Machine-learning estimates, not calculations

| compound | functional | remark | ideal work of separation [J/m^2] |
|---|---|---|---|
| P6/mmm SrPd5(0001) on P63mc GaN(10-10) | ML-estimated r2SCAN+rVV10 | this method failed a lab check: work of separation | 2.6 |
| body-centered cubic W (110)/Ni3Si (100) junction | ML-estimated r2SCAN+rVV10 | - | 5.6 |
| Bi3Se4 (0001)/GeAsSe (001) junction | ML-estimated r2SCAN+rVV10 | this method failed a lab check: work of separation | 0.3 |
| CuSe2 (010)/Zr2Ni (211) junction | ML-estimated r2SCAN+rVV10 | - | 4.2 |